{"formula": "Rb3BrSb", "sg": "Pm-3m", "xc": "ML-r2SCAN+rVV10", "bulk modulus B [GPa]": 14.4}